Machine-learning estimates, not calculations

{"formula": "SiC", "case": "-2 state of N(C) diffusing via V(C), 3C", "xc": "ML-HSE06", "migration energy [eV]": 3.91}
{"formula": "bixbyite In2O3", "sg": "Ia-3", "case": "nearest-neighbor pair of a W atom occupying an In site and Se in place of one O atom", "xc": "surrogate HSE06", "binding energy (positive if they attract) (Se_O(0) + W_In(+3) + e⁻ → Se_O–W_In(+2)) [eV]": 0.16}
{"formula": "zinc-blende AlAs", "case": "Ar(i) carrying total charge 0", "xc": "estimated HSE06", "long-range migration barrier [eV]": 1.15}
{"formula": "SiGe, ordered as zinc blende (the real alloy is random)", "case": "interstitial Nb atoms in charge state 0", "xc": "ML-r2SCAN", "migration enthalpy [eV]": 2.07}
{"formula": "alpha-Ge", "case": "chromium interstitial next to an extra, interstitial hydrogen atom", "xc": "ML-estimated HSE06", "neutral binding energy [eV]": 1.92}
{"formula": "α-quartz SiO2", "case": "Si monovacancy and an interstitial F atom side by side", "xc": "surrogate HSE06", "stabilization energy of the pair in v_Si(0) + F_i(+1) → v_Si–F_i(+1) [eV]": 2.89}
{"formula": "ZnTe", "sg": "F-43m", "case": "nearest-neighbor pair of a V_Zn vacancy and Na substituting for Zn", "xc": "estimated HSE06", "pair binding energy at total charge -1 [eV]": 0.47}
{"formula": "zinc-blende ZnSe", "case": "1NN complex of Sn occupying one Zn site with a vacant Zn site", "xc": "estimated HSE06", "remark": "shallow levels aren't counted", "transition level above valence band (+1/0) [eV]": 0.12}
{"formula": "bixbyite Sc2O3", "case": "Lu_Sc substitution beside substitutional As on the O sublattice", "xc": "ML-HSE06", "remark": "shallow levels aren't counted", "0/-1 charge-state transition energy above the VBM [eV]": 2.71}
{"formula": "monoclinic HfO2", "case": "one S atom in place of a host O atom adjacent to substitutional Cu on the Hf site", "xc": "ML-estimated HSE06", "stabilization energy of the pair in Cu_Hf(-1) + S_O(+2) → Cu_Hf–S_O(+1) [eV]": 3.76}
{"formula": "diamond (C)", "case": "Cl at a C site beside an As_C substitution", "xc": "ML-estimated HSE06", "reaction energy gain for As_C(+1) + Cl_C(-1) → As_C–Cl_C(0) [eV]": 3.05}
{"formula": "HfSiO4", "sg": "I41/amd", "case": "Te in place of one O atom paired with a Cu atom at an interstitial site", "xc": "estimated HSE06", "remark": "shallow levels aren't counted", "+2/+1 ionization level above the VBM [eV]": 2.39}